Formula, Symmetry, System, Theory, Remark, Result
Co4Nb2O9, No. 165, -, ML-r2SCAN+U, -, predicted band gap 2.6 eV
Hf2TiCo2Pd2As4, No. 6, -, ML-PBEsol, -, predicted band gap 0.0 eV
Sc12Bi8Te5S25, No. 12, Va_Te defect, ML-r2SCAN with HSE06 band edges, further charges may be stable, transition level above valence band (+1/0) 1.0 eV
amorphous Si70K20P10 oxide, -, -, ML-r2SCAN+rVV10, a learned potential made the glass, density 2.2 g/cm³